Learned estimates of DFT results for possibly hypothetical materials

ML-DFT (r2SCAN) gives La₆Y₁₄V₃Ir₁₂Au₃ in Pmc2₁ a highest plasma frequency ωp in any direction of 2.1 eV.